A fitted model's guesses (not calculations):

ML-r2SCAN+rVV10 run on Ba2Ga3NdMg2O10 in Amm2 finished: modulus of elasticity in shear = 67 GPa
an ML model of a dielectric-dependent hybrid with spin–orbit coupling run on Ba0.5Pb0.5Zr0.25Hf0.75O3/Sr0.5Ca0.5Zr0.5Hf0.5O3 on SrSn0.75Ti0.25O3(001) (remark: this method failed a lab check) finished: barrier height for holes going from Ba0.5Pb0.5Zr0.25Hf0.75O3 to Sr0.5Ca0.5Zr0.5Hf0.5O3 = 0.93 eV
ML-r2SCAN with hybrid band edges run on amorphous Nb0.9Zr0.1O2.45/GaAs heterojunction (remark: a learned potential made the glass; this method failed a lab check) finished: conduction band offset (Nb0.9Zr0.1O2.45 relative to GaAs) = 0.58 eV
ML-r²SCAN run on hexagonal titanium in #194, dilute W impurity finished: ΔH_sol (elemental solute reference) = 0.75 eV
ML-HSE run on monoclinic C24H16Mo3Se4O9 in #5 finished: estimated bandgap energy = 2.52 eV
ML-r²SCAN run on triclinic S3Se3Tl4 in #2 finished: average LTC at room temperature excluding isotope scattering, from r2SCAN Boltzmann transport calculations = 0.34 W/m·K
ML-r²SCAN run on orthorhombic IrLa2Sn in #69 finished: modulus of elasticity in shear = 18.9 GPa
ML-HSE run on BaBe2Si2O7 in Pmn21, N on O's site (remark: further charges may be stable) finished: (0/-) defect level above the top of the valence band = 2.67 eV
ML-r2SCAN+rVV10 with HSE06 band edges run on Fm-3m NaCl(110) on P4/ncc Sr3SiO5(101) finished: barrier height for holes going from NaCl to Sr3SiO5 = -1.97 eV
ML-r²SCAN run on amorphous SiO2/HfO2 with an oxide layer of 50% Tb and 50% P (remark: a learned potential made the glass; this method failed a lab check; the HfO2 is largely crystalline) finished: threshold-voltage change (ΔVTH) = -0.333 V
ML-r2SCAN+rVV10 with HSE06 band edges run on rock salt-type CaO(001)–Zn(0001) interface finished: Schottky barrier height for electrons = 2.61 eV
ML-r²SCAN run on orthorhombic lithium metaniobate in #57, (211) facet finished: VBM depth below vacuum = 7.45 eV